Estimated by a model fitted to DFT

crystal; case; theory; binding energy of the complex formed via In_Hf(0) + La_Hf(+1) → In_Hf–La_Hf(+1) [eV]
ferroelectric orthorhombic HfO2; complex of a single La atom replacing Hf and In on the Hf sublattice at nearest-neighbour separation; ML-HSE06; 0.84